Machine-learning estimates, not calculations

Within ML-estimated r²SCAN+rVV10, Fm-3m Cu(110) on P63/mmc SrCuAs(0001) (remark: this method failed a lab check: work of separation) is found to have a W$_{sep}$ of 1.2 J m-2.
PdSb$_{2}$ (111) (Pa$\bar{3}$)/Tm (0001) (P6$_{3}$/mmc) was studied in ML-estimated r²SCAN+rVV10, where its W$_{sep}$ equals 3.3 J m-2.
Within ML-estimated r²SCAN+rVV10, TaAs$_{2}$ (20$\bar{1}$) (C2/m)/Ba$_{2}$ZrO$_{4}$ (001) (I4/mmm) (remark: this method failed a lab check: work of separation) is found to have a W$_{sep}$ of 0.6 J m-2.
TmAu (110) (Pm$\bar{3}$m)/SrCO$_{3}$ (101) (Pnma) was studied in ML-estimated r²SCAN+rVV10 (remark: this method failed a lab check: work of separation), where its W$_{sep}$ equals 1.1 J m-2.
Within ML-estimated r²SCAN+rVV10, YSi$_{2}$ (11$\bar{2}$0) (P6/mmm)/InSe (0001) (R3m) (remark: this method failed a lab check: work of separation) is found to have a W$_{sep}$ of 0.5 J m-2.
YGe (001) (Cmcm)/Pt (111) (Fm$\bar{3}$m) was studied in ML-estimated r²SCAN+rVV10, where its W$_{sep}$ equals 3.7 J m-2.
Within ML-estimated r²SCAN+rVV10, LaMg$_{2}$ (110) (Fd$\bar{3}$m)/Ti (10$\bar{1}$1) (P6$_{3}$/mmc) is found to have a W$_{sep}$ of 2.5 J m-2.
Within ML-estimated r²SCAN+rVV10, the Y (0001)/Sn-terminated Zr$_{2}$SnC (0001) interface (remark: this method has passed no lab check, and failed one on pairs that react) is found to have a W$_{sep}$ of 3 J m-2.
La (111) (Fm$\bar{3}$m)/Ca$_{2}$AsI (0001) (R$\bar{3}$m) was studied in ML-estimated r²SCAN+rVV10 (remark: this method failed a lab check: work of separation), where its W$_{sep}$ equals 0.5 J m-2.
Within ML-estimated r²SCAN+rVV10, Pt$_{2}$Ge (10$\bar{1}$1) (P$\bar{6}$2m)/Os (0001) (P6$_{3}$/mmc) is found to have a W$_{sep}$ of 3.9 J m-2.
Within ML-estimated r²SCAN+rVV10, MoP (10$\bar{1}$0) (P$\bar{6}$m2)/IrF$_{3}$ (10$\bar{1}$1) (R$\bar{3}$c) (remark: this method failed a lab check: work of separation) is found to have a W$_{sep}$ of 2 J m-2.
P4/mbm YB4(110) on P63/mmc Ta2AlC(0001) was studied in ML-estimated r²SCAN+rVV10, where its W$_{sep}$ equals 4.5 J m-2.
Within ML-estimated r²SCAN+rVV10, HoRh (111) (Pm$\bar{3}$m)/Sr$_{3}$Sn$_{2}$O$_{7}$ (100) (Cmcm) (remark: this method failed a lab check: work of separation) is found to have a W$_{sep}$ of 1.6 J m-2.
Within ML-estimated r²SCAN+rVV10, HfO$_{2}$ (001) (P4$_{2}$/nmc)/MgSiN$_{2}$ (010) (Pna2$_{1}$) is found to have a W$_{sep}$ of 3.1 J m-2.
Pm-3m ThTe(100) on Pnma BiCuS2(001) was studied in ML-estimated r²SCAN+rVV10 (remark: this method failed a lab check: work of separation), where its W$_{sep}$ equals 3.4 J m-2.
Within ML-estimated r²SCAN+rVV10, CdF$_{2}$ (110) (Fm$\bar{3}$m)/BaO (100) (Fm$\bar{3}$m) is found to have a W$_{sep}$ of 0.9 J m-2.
Within ML-estimated r²SCAN+rVV10, PaAs$_{2}$ (001) (P4/nmm)/Sr$_{3}$As$_{4}$ (110) (Fdd2) (remark: this method failed a lab check: work of separation) is found to have a W$_{sep}$ of 0.8 J m-2.
ErMg (110) (Pm$\bar{3}$m)/CoSi (100) (P2$_{1}$3) was studied in ML-estimated r²SCAN+rVV10, where its W$_{sep}$ equals 3.3 J m-2.
Na (100) (Im$\bar{3}$m)/TiSe$_{2}$ (0001) (P$\bar{3}$m1) was studied in ML-estimated r²SCAN+rVV10, where its W$_{sep}$ equals 1.1 J m-2.
Within ML-estimated r²SCAN+rVV10, Pnma SrHfO3(101) on Amm2 KNbO3(100) is found to have a W$_{sep}$ of 1.1 J m-2.
CaCN$_{2}$ (01$\bar{1}$2) (R$\bar{3}$m)/B (01$\bar{1}$2) (R$\bar{3}$m) was studied in ML-estimated r²SCAN+rVV10, where its W$_{sep}$ equals 1.7 J m-2.
Ru$_{2}$Si (010) (Pnma)/WN (0001) (P$\bar{6}$m2) was studied in ML-estimated r²SCAN+rVV10, where its W$_{sep}$ equals 5.9 J m-2.
TiTe$_{2}$ (0001) (P$\bar{3}$m1)/KBr (100) (Fm$\bar{3}$m) was studied in ML-estimated r²SCAN+rVV10 (remark: this method failed a lab check: work of separation), where its W$_{sep}$ equals 0.2 J m-2.
Cc Ga2Se3(010) on Fd-3m Bi2Sn2O7(110) was studied in ML-estimated r²SCAN+rVV10, where its W$_{sep}$ equals 0.7 J m-2.